These calculated values have been blurred a little, so none is exact

Formula  Symmetry  System  Theory  Result
SnO2  P42/mnm  Cu migration by the interstitial mechanism, rutile, charge +1  approximate r2SCAN  long-range migration barrier (along [0 0 1]) 0.02 eV
Al2O3  -  N on interstitial sites, q = -3, θ-phase  approximate r2SCAN  migration energy (along [0 1 0]) 1.42 eV